Machine-learning estimates, not calculations

At the ML-predicted r2SCAN+rVV10 level, Fdd2 Sr3As4(110) on P-43m Cu3TaTe4(100) shows a work of separation of 0.91 J/m². At the ML-predicted r2SCAN+rVV10 level, R-3m MoB2(10-11) on Fm-3m AcH2(111) shows a work of separation of 2.31 J/m². At the ML-predicted r2SCAN+rVV10 level, Cu2SiS3(010) [Cc] grown on PbSe(100) [Fm-3m] shows a work of separation of 0.48 J/m². According to ML-predicted r2SCAN+rVV10, Re(0001) on O-ended PtCoO2(0001) (delafossite structure) (remark: this method has passed no lab check, and failed one on pairs that react) has a work of separation of 3.8 J/m². According to ML-predicted r2SCAN+rVV10, Fm-3m Pd(110) on P-3m1 CaMg2N2(0001) (remark: this method failed a lab check: work of separation) has a work of separation of 2.05 J/m². At the ML-predicted r2SCAN+rVV10 level, Zr5Te4(100) [I4/m] grown on NaCl(110) [Fm-3m] (remark: this method failed a lab check: work of separation) shows a work of separation of 0.53 J/m². According to ML-predicted r2SCAN+rVV10, NaF(100) [Fm-3m] grown on CaO(100) [Fm-3m] has a work of separation of 0.31 J/m². At the ML-predicted r2SCAN+rVV10 level, the Ce(001)/VB(101) (CrB type) interface (remark: this method has passed no lab check, and failed one on pairs that react) shows a work of separation of 3.46 J/m². At the ML-predicted r2SCAN+rVV10 level, ThGe(100) [Fm-3m] grown on Cu3Al(001) [Pmmn] shows a work of separation of 2.23 J/m². According to ML-predicted r2SCAN+rVV10, Bi2Ir2O7(111) [Fd-3m] grown on Nb3Te(111) [Pm-3n] has a work of separation of 3.89 J/m². At the ML-predicted r2SCAN+rVV10 level, Mo2B(211) [I4/mcm] grown on W(110) [Im-3m] shows a work of separation of 5.94 J/m². At the ML-predicted r2SCAN+rVV10 level, the Cu(001)/TaN-ended TaN(0001) (ε-TaN structure) interface (remark: this method has passed no lab check, and failed one on pairs that react) shows a work of separation of 2.31 J/m². At the ML-predicted r2SCAN+rVV10 level, W(110) [Im-3m] grown on Ga2S3(010) [Cc] (remark: this method failed a lab check: work of separation) shows a work of separation of 1.76 J/m². At the ML-predicted r2SCAN+rVV10 level, Ta3S2(010) [Aem2] grown on Ru(10-10) [P6_3/mmc] shows a work of separation of 1.81 J/m². According to ML-predicted r2SCAN+rVV10, TiAl(101) on Ta2O5(100) (B-type pentoxide structure) (remark: this method failed a lab check: a work of adhesion's change between two substrates) has a work of separation of 1.73 J/m². According to ML-predicted r2SCAN+rVV10, Cs2TeBr6(111) [Fm-3m] grown on K2PdCl6(111) [Fm-3m] has a work of separation of 0.22 J/m². According to ML-predicted r2SCAN+rVV10, V2AlC(0001) [P6_3/mmc] grown on Pd3Sn(110) [Pm-3m] has a work of separation of 4.1 J/m². According to ML-predicted r2SCAN+rVV10, Ag(111) [Fm-3m] grown on ZnO(11-20) [P6_3mc] (remark: this method failed a lab check: work of separation) has a work of separation of 1.12 J/m². At the ML-predicted r2SCAN+rVV10 level, Co(111) [Fm-3m] grown on Ti3Ge(101) [I-4] shows a work of separation of 3.94 J/m². According to ML-predicted r2SCAN+rVV10, P-3m1 CaCd2P2(10-11) on I-42d MgGeAs2(110) has a work of separation of 0.56 J/m². At the ML-predicted r2SCAN+rVV10 level, Au(100) [Fm-3m] grown on ZrIr3(100) [Pm-3m] shows a work of separation of 3.88 J/m². At the ML-predicted r2SCAN+rVV10 level, R-3m Ca2AsI(0001) on R-3m B(10-11) shows a work of separation of 0.54 J/m². According to ML-predicted r2SCAN+rVV10, Fd-3m LiGa(110) on I4/m Ti5Te4(100) has a work of separation of 0.72 J/m². At the ML-predicted r2SCAN+rVV10 level, the Co(0001)/BaSO4(100) (baryte type) interface (remark: this method failed a lab check: a work of adhesion's change between two substrates) shows a work of separation of 0.52 J/m².